Estimated by a model fitted to DFT

{"formula": "Fm-3m Ac(100) on I4/mcm Cr5B3(112)", "xc": "ML-predicted r²SCAN+rVV10", "work of separation [J m⁻²]": 2.99}
{"formula": "Ni3Ge (111) (Pm-3m) on top of Cr2AlC (0001) (P63/mmc)", "xc": "ML-predicted r²SCAN+rVV10", "work of separation [J m⁻²]": 4.81}
{"formula": "Mg (10-11) (P63/mmc) on top of CaGa2As2 (11-20) (R-3m)", "xc": "ML-predicted r²SCAN+rVV10", "remark": "this method failed a lab check: work of separation", "work of separation [J m⁻²]": 1.24}
{"formula": "NbO (100) (Pm-3m) on top of TaSi2 (0001) (P6422)", "xc": "ML-predicted r²SCAN+rVV10", "work of separation [J m⁻²]": 4.23}
{"formula": "interface between Pt3Sn (111) and MgO (110)", "xc": "ML-predicted r²SCAN+rVV10", "remark": "this method failed a lab check: a work of adhesion's change between two substrates", "work of separation [J m⁻²]": 1.8}
{"formula": "ZrGe (010) (Pnma) on top of V (110) (Im-3m)", "xc": "ML-predicted r²SCAN+rVV10", "work of separation [J m⁻²]": 3.7}
{"formula": "Mo2GaC (10-10) (P63/mmc) on top of ScB12 (110) (Fm-3m)", "xc": "ML-predicted r²SCAN+rVV10", "work of separation [J m⁻²]": 2.64}
{"formula": "Pt (100) (Fm-3m) on top of GeF2 (100) (P212121)", "xc": "ML-predicted r²SCAN+rVV10", "remark": "this method failed a lab check: work of separation", "work of separation [J m⁻²]": 1.11}
{"formula": "Pm-3m TbHg(100) on Cmcm ScGe(111)", "xc": "ML-predicted r²SCAN+rVV10", "work of separation [J m⁻²]": 2.2}
{"formula": "ThRh3 (100) (Pm-3m) on top of NbAu2 (10-10) (P6/mmm)", "xc": "ML-predicted r²SCAN+rVV10", "work of separation [J m⁻²]": 5.55}
{"formula": "I-42m Zr3GeO8(001) on Fm-3m TbN(100)", "xc": "ML-predicted r²SCAN+rVV10", "work of separation [J m⁻²]": 1.78}
{"formula": "NbGe2 (0001) (P6222) on top of CuTe (001) (Pmmn)", "xc": "ML-predicted r²SCAN+rVV10", "work of separation [J m⁻²]": 0.89}
{"formula": "CaMg2As2 (0001) (P-3m1) on top of InP (111)B (F-43m)", "xc": "ML-predicted r²SCAN+rVV10", "work of separation [J m⁻²]": 1.27}
{"formula": "interface between Ga (010) and Y2SiO5 (001)", "xc": "ML-predicted r²SCAN+rVV10", "remark": "this method failed a lab check: a work of adhesion's change between two substrates", "work of separation [J m⁻²]": 0.92}
{"formula": "V3Sn (110) (Pm-3n) on top of Mg (0001) (P63/mmc)", "xc": "ML-predicted r²SCAN+rVV10", "work of separation [J m⁻²]": 2.6}
{"formula": "VH2 (111) (Fm-3m) on top of YZn (100) (Pm-3m)", "xc": "ML-predicted r²SCAN+rVV10", "work of separation [J m⁻²]": 2.48}